These calculated values have been blurred a little, so none is exact.

The table lists the approximate DFT (r2SCAN) interface segregation energy E_seg with respect to bulk Si for an interfacial Mg_Ge or Mg_Si defect in the Ge/Si(110) heterostructure (2D concentration of 0.8×10¹⁴ atoms per cm²) as -1.08 eV.
The approximate DFT (r2SCAN) data give the pair binding energy (Be_Ga^{-} + Ca_Ga^{-} -> (Be_Ga–Ca_Ga)^{2-}, positive means attraction) for the (Ca_Ga–Be_Ga) defect complex in monoclinic Ga2O3 as 0.02 eV.
The approximate DFT (r2SCAN) value of the dopant energy at the interface relative to that in bulk Si0.5Ge0.5 for Al in place of Ge or Si at the interface of Si0.5Ge0.5 on Si(110) (0.6×10¹⁴ per cm²) (remark: the alloy is an ordered stand-in) is -0.05 eV.
If approximate r2SCAN+rVV10 is used for ZnTe(110) grown on Ba2TiO4(10-1), the resulting interface separation energy is 1.13 J m-2.
Applied to La on Hf's site next to Ta on Hf's site in monoclinic HfO2 (P21/c), approximate DFT (r2SCAN) gives the ε(+/0) − Ev as 0.10 eV.
The approximate r2SCAN (VASP, unrelaxed) number for the ΔE_seg (bulk reference) of P for Si in the film (site 3, with 3 Ti, 1 Ge and 2 Si as neighbours) at a contact of amorphous Ti0.50(Si,Ge)0.50 on Si0.5Ge0.5, sample 17 is about -0.94 eV.
For migration of the gold interstitial in orthorhombic YF3 (triply positive), the 3D migration barrier expected from approximate hybrid DFT (HSE06) is about 1.98 eV.
Applied to interstitial F next to interstitial F in wurtzite GaN (P63mc), approximate DFT (r2SCAN) gives the ε(-/2-) − Ev as about 1.7 eV.
In the case of Sn migration by the interstitial mechanism in GaN (P63mc, wurtzite, charge +2), the migration energy barrier Em parallel to the (0 0 1) plane from approximate hybrid DFT (HSE06) is 0.81 eV.
Note on a Σ9(114) W grain boundary with the atom at the expanded site removed: grain boundary segregation energy per defect with approximate DFT (r2SCAN) is -3.22 eV.
Property: interface segregation energy E_seg with respect to bulk Si; system: a substitutional N impurity (Ge or Si site) at the Si0.75Ge0.25-on-Si(001) interface (2D concentration of 1.69×10¹⁴ atoms per cm²) (remark: another sort of site lies lower; the alloy is an ordered stand-in; a nearly equal site gives another shift); approximate hybrid DFT (HSE06) value: about -0.12 eV.
The value we adopt for the approximate hybrid DFT (HSE06) 3D migration barrier of vacancy-mediated zinc diffusion on the gallium sublattice in GaAs (net charge -4) (remark: The guest and the vacancy have formal charges of one sign, so they may repel, and be kept together only by the definition) is about 1.57 eV.
For P63/mmc La(0001) on Pnma Ca3SiO(110) (remark: this method failed a lab check: a barrier's change between two metals on one substrate), approximate r2SCAN+rVV10 with HSE06 band edges gives the p-type Schottky barrier height as about 0.14 eV.
Note that the approximate DFT (r2SCAN) ε(3+/-) − Ev for Ga on Sn's site next to N on O's site in rutile SnO2 (P42/mnm) (remark: Ga_Sn–N_O(+3) has rearranged away from the named sites) is about 0.49 eV.
The pair binding energy (P_Si^{+} + Va_Zr^{4-} -> (P_Si–Va_Zr)^{3-}, positive means attraction) obtained with approximate hybrid DFT (HSE06) for P on Si's site next to a vacancy of Zr in ZrSiO4 (I41/amd) (remark: P_Si–v_Zr can rearrange into a lower defect; v_Zr(-4) may not be converged) is about 1.4 eV.
The approximate PBE0 number for the ε(-/2-) − Ev of the (Va_Si–C_Si) defect complex in β-Si3N4 (No. 176) (remark: the host may rearrange around C_Si–v_Si(-1); the host may rearrange around C_Si–v_Si(-2); C_Si–v_Si can rearrange into a lower defect) is about 2.9 eV.
